ML estimates for known or invented materials (not calculations).

Q: What does ML-r2SCAN give for La2InTe9 (space group P4/mmm)?
A: The absorptive part of the interband relative permittivity at 1.5 eV is 15.4.

Q: What does ML-r2SCAN give for BaGa2PbS6 (space group P1)?
A: The IR intensity summed over all modes is 3055 km/mol.

Q: What does ML-r2SCAN give for F9Fe2Sc(0001) (space group #164)?
A: The predicted surface bandgap E_g is 2.43 eV.

Task: estimate the ML-r2SCAN result for CoGaHf2 (space group #65).
Answer: absorptive part of the interband relative permittivity at 1.25 eV 27.0

Task: estimate the ML-r²SCAN shifted to the HSE06 gap result for Au2F8Sr (space group #82).
Answer: long-wavelength birefringence 0.120

Task: estimate the ML-HSE06 result for Ca4CdO5 (space group #12).
Answer: R (below E_g) 0.096

Task: estimate the ML-r2SCAN result for FrInO8S2 (space group #12).
Answer: hydrostatic pressure coefficient of the energy gap 100 meV/GPa

Q: What does ML-r2SCAN give for AmSiO4 (space group I41/amd)?
A: The IR intensity summed over all modes is 5835 km/mol.